# Approximate values from a learned model for materials that may not exist

Task: estimate the ML-HSE06 result for a C-for-O substitution in AgCsO (#139) (remark: further charges may be stable).
Answer: acceptor ionization energy (-1/0) 2.48 eV

Task: estimate the ML-DD-RSH-CAM result for a Sn-for-In substitution in In2Se2S (#109) (remark: further charges may be stable).
Answer: acceptor ionization energy (-1/0) 2.36 eV